crystal & space group & theory & CBM effective mass [mₑ] \\
\hline
triclinic CoCrNaHS3O10 & P-1, No. 2 & ML-r2SCAN+U & 16.2 \\
rhombohedral YTl2RbI6 & R3, No. 146 & ML-r2SCAN+rVV10 & 2.52 \\
tetragonal Sr2NiF8 & I422, No. 97 & ML-DFT-r2SCAN & 7.3 \\
monoclinic Si10H8CdCl4P2 & P2_1/c, No. 14 & ML-r2SCAN+rVV10 & 1.18 \\
trigonal PuAgKCl6 & P-31c, No. 163 & ML-r2SCAN+U+rVV10 & 33 \\
BaSrGeSe4 & P21/m & ML-r2SCAN+rVV10 & 0.67 \\
orthorhombic ZnGeAsP & I2_12_12_1, No. 24 & ML-DFT-r2SCAN & 0.252 \\
Mg2ScTa2GaO10 & P-1 & ML-r2SCAN+U & 1.75 \\
monoclinic SnNiLa2O6 & P2_1/c, No. 14 & ML-r2SCAN, without spin-orbit coupling, over all directions & 2.26 \\
monoclinic C11H13N2O5PPu & P2_1, No. 4 & ML-r2SCAN+rVV10 & 31 \\
BaAu4S3 & Cmcm & ML-DFT-r2SCAN & 0.40 \\
orthorhombic MnPdSr2O5 & Cmc2_1, No. 36 & ML-r2SCAN+U & 1.26 \\
monoclinic Zn2Tl3RbF12 & P2/c, No. 13 & ML-DFT-r2SCAN & 1.47 \\
trigonal BaYbO2H2Cl2 & P3m1, No. 156 & ML-DFT-r2SCAN & 0.40 \\
ScInW2O9 & P21 & ML-DFT-r2SCAN & 2.26 \\
triclinic FeMnF6 & P1, No. 1 & ML-r2SCAN+U & 3.6 \\